Note: every value here is a machine-learned estimate of the named method's result; none was calculated or measured. Some random noise has been added.

Evaluating the segregation energy (negative when the best interface site is more stable than a site inside the semiconductor) for interstitial C at the junction of Zn and Ge(001) (remark: an idealized interface) with ML-estimated r2SCAN gives -2.6 eV.
Within ML-estimated r2SCAN, the interfacial dopant segregation energy for one Ru atom in an interstitial position at the boundary between SiGe(110) and a film of VGe2 (remark: an idealized interface) comes to -2.2 eV.
The ML-estimated r2SCAN number for the segregation energy (final minus initial energy as the dopant leaves the semiconductor interior for the best interface site) of an interface between ZrOs and Si(001) containing a substitutional Te atom (remark: an idealized interface) is -1.96 eV.
The ML-estimated r2SCAN interface segregation energy (lowest-energy interface site minus semiconductor bulk site) for interstitial C at the interface of Tl on Ge(110) (remark: an idealized interface) is about -0.9 eV.
ML-estimated r2SCAN predicts the interface segregation energy (referenced to the dopant inside the semiconductor, negative if the best interface site attracts it) for interstitial Au placed at the Zr2Rh-on-Ge(111) interface (remark: an idealized interface) to be about -3.2 eV.
The table lists the ML-estimated r2SCAN best-site segregation energy for C occupying one Si site at an interface site in the PdGa/Si(111) stack (remark: an idealized interface) as about 0.33 eV.
